Estimates for ideal, clean interfaces

Within surrogate r²SCAN+rVV10, HfGe2(001) deposited on BaMg2Sb2(10-11) (remark: this method failed a lab check: work of separation) is found to have an ideal work of separation of 1.02 J m-2.
R-3m RbErS2(0001) on Ibam Ba2ZnSb2(011) was studied in surrogate r²SCAN+rVV10, where its ideal work of separation equals 0.27 J m-2.
YbIn(110) deposited on V2AlC(0001) was studied in surrogate r²SCAN+rVV10, where its ideal work of separation equals 3.08 J m-2.
Zr3Al3C5(0001) deposited on BaMoO3(100) was studied in surrogate r²SCAN+rVV10, where its ideal work of separation equals 2.74 J m-2.